# Properties predicted by machine learning for materials that may not exist (not simulated directly)

At the ML-HSE06 level, Ba2Ca2N2Cl (space group No. 166) shows a predicted band gap of 0.0 eV.
At the ML-HSE06 level, NaYN2S6 (space group P-1) shows a predicted band gap of 2.9 eV.
According to ML-HSE06, KBaO2 (space group P-1) has a predicted band gap of 3.9 eV.
At the ML-HSE06 level, Mg5Al2Se8 (space group No. 119) shows a predicted band gap of 2.9 eV.
At the ML-HSEsol level, ZnY2O4 (space group No. 160) shows a predicted band gap of 4.5 eV.
According to ML-DD-RSH-CAM with spin-orbit coupling, Sr2ScSi2Au3Se8 (space group C2221) has a predicted band gap of 1.8 eV.
According to ML-HSE06, Sr2CuH5 (space group No. 40) has a predicted band gap of 2.8 eV.
According to an ML model of an optimally tuned hybrid with spin-orbit coupling, Ba2TaN3 (space group No. 36) has a predicted band gap of 3.3 eV.
At the ML-HSE06 level, SrMg2(PO4)2 (space group No. 147) shows a predicted band gap of 6.7 eV.
According to ML-HSE06, Sc6Sb5P (space group C2/m) has a predicted band gap of 0.0 eV.
At the ML-HSE06+D3 level, TlLiSe2 (space group No. 164) shows a predicted band gap of 0.5 eV.
At the ML-HSE06+D3 level, CaMgAg5SeS4 (space group No. 8) shows a predicted band gap of 0.0 eV.